{"compound": "Sr2La2O5", "space_group": "#12", "system": "aluminum-on-lanthanum substitution, in the growth limit that most favours this defect", "method": "ML-r2SCAN with HSE06 band edges", "remark": "further charges may be stable", "defect formation energy E^f for a mid-gap Fermi level [eV]": 2.06}
{"compound": "ZnAl4Sb4Se", "space_group": "#160", "system": "(11-20)-oriented surface", "method": "ML-r²SCAN", "ionization potential (IP) [eV]": 5.15}
{"compound": "bilayer NbPdTe5", "method": "ML-r2SCAN+rVV10", "remark": "this method failed a lab check", "work of separation [J m-2]": 0.357}
{"compound": "Lu2Mg3TaWNO10", "space_group": "#4", "method": "ML-r2SCANh", "estimated band-gap energy [eV]": 4.07}
{"compound": "MgGa2GeO6", "space_group": "#146", "system": "(01-15)-oriented surface", "method": "ML-r²SCAN", "ionization potential (IP) [eV]": 7.12}
{"compound": "NiAu2Sn4", "space_group": "#12", "method": "ML-HSE06", "estimated band-gap energy [eV]": 0.00}
{"compound": "Li2CdTeS", "space_group": "#156", "method": "ML-r2SCAN+rVV10", "effective mass of electrons [m₀]": 0.234}
{"compound": "GdTaO3", "space_group": "#7", "method": "ML-r2SCAN+U", "effective mass of electrons [m₀]": 4.8}